Surrogate-model predictions

At the surrogate r2SCAN+rVV10 level, Fm-3m TaC(100) on Fm-3m VN(100) shows a work of separation of 1.66 J/m².
According to surrogate r2SCAN+rVV10, tetragonal Bi2O2Te(112) with a TaN(10-10) [P-6m2] overlayer (remark: this method failed a lab check: work of separation) has a work of separation of 0.48 J/m².
According to surrogate r2SCAN+rVV10, hexagonal LaSeF(10-10) with a cubic SrZrO3(100) overlayer has a work of separation of 1.21 J/m².
At the surrogate r2SCAN+rVV10 level, tetragonal Gd2BiO2(101) with a hexagonal Be(0001) overlayer shows a work of separation of 1.42 J/m².